# A fitted model's guesses for known or invented materials

formula & functional & free energy of grain boundary segregation [eV] \\
\hline
Os in Ni at 900 K & ML-DFT-r2SCAN & -0.2 \\
Bi in the Cu matrix (T = 450 K) & ML-DFT-r2SCAN & -1.0 \\
Tc in the Pt matrix (T = 800 K) & ML-DFT-r2SCAN & 0.0 \\
Ga in Pd at 400 K & ML-DFT-r2SCAN & -0.3 \\
Zr solute in hcp Co at 650 K & ML-DFT-r2SCAN & -0.9 \\
Hf in the Al matrix (T = 600 K) & ML-DFT-r2SCAN & -0.3 \\
Tl in the Ti matrix (T = 900 K) & ML-DFT-r2SCAN & -0.3 \\
Tl in the Mo matrix (T = 600 K) & ML-DFT-r2SCAN & -1.4 \\
Ta in the Ru matrix (T = 500 K) & ML-DFT-r2SCAN & -0.3 \\
Br in Ni at 850 K & ML-DFT-r2SCAN & -1.2 \\
N in the Cu matrix (T = 900 K) & ML-DFT-r2SCAN & -0.6 \\
Au in the Cu matrix (T = 500 K) & ML-DFT-r2SCAN & -0.3 \\
Tc in the Ag matrix (T = 650 K) & ML-DFT-r2SCAN & 0.0 \\
Bi in Cu at 750 K & ML-DFT-r2SCAN & -1.0 \\
Re in the Cu matrix (T = 750 K) & ML-DFT-r2SCAN & -0.3 \\
Te solute in hcp Co at 850 K & ML-DFT-r2SCAN & -0.7 \\
Cd in the Rh matrix (T = 400 K) & ML-DFT-r2SCAN & -0.6 \\
Cr in the Ag matrix (T = 650 K) & ML-DFT-r2SCAN & 0.0 \\
As in the Cu matrix (T = 900 K) & ML-DFT-r2SCAN & -0.6 \\
Zn in Rh at 500 K & ML-DFT-r2SCAN & -0.2 \\
Hg in hcp Co at 600 K & ML-DFT-r2SCAN & -0.6 \\
Tl in Co at 900 K & ML-DFT-r2SCAN & -0.9 \\
Cl in Au at 600 K & ML-DFT-r2SCAN & -0.5 \\
V in the Ni matrix (T = 700 K) & ML-DFT-r2SCAN & -0.2 \\
Cr in the Ru matrix (T = 600 K) & ML-DFT-r2SCAN & -0.2 \\
C in the Pd matrix (T = 500 K) & ML-DFT-r2SCAN & -0.3 \\
Zr in the Mo matrix (T = 450 K) & ML-DFT-r2SCAN & -0.7 \\
Se in the Al matrix (T = 650 K) & ML-DFT-r2SCAN & -0.9 \\
Bi in the Ru matrix (T = 600 K) & ML-DFT-r2SCAN & -1.0 \\
Te in the Al matrix (T = 600 K) & ML-DFT-r2SCAN & -1.1 \\
Ta in the W matrix (T = 800 K) & ML-DFT-r2SCAN & -0.2 \\
Fe in the Cu matrix (T = 700 K) & ML-DFT-r2SCAN & -0.1 \\